Approximate values from a learned model for possibly hypothetical materials (not calculations):

| compound | method | remark | separation work [J/m²] |
|---|---|---|---|
| Be(0001) on WB(112) (α-MoB structure) | ML-r²SCAN+rVV10 | this method failed a lab check | 3.35 |
| MoO3 (100)–Pb (001) interface | ML-r²SCAN+rVV10 | this method failed a lab check | 0.60 |
| Tl(0001) on YOF(0001) (rhombohedral oxyfluoride structure) | ML-r²SCAN+rVV10 | this method failed a lab check | 0.32 |
| Nb(110) on MoC(10−10) (tungsten carbide structure) | ML-r²SCAN+rVV10 | this method failed a lab check | 5.82 |